{"formula": "WRuSe4", "sg": "Cmm2", "case": "(010) surface, from the bulk band edges", "xc": "ML-HSE06", "valence band maximum below the vacuum level [eV]": 5.38}
{"formula": "La0.6Ga0.4O1.5–1L WS2 interface", "xc": "ML-r²SCAN with hybrid band edges", "remark": "a learned potential made the glass; this method failed a lab check", "electron barrier height [eV]": 2.69}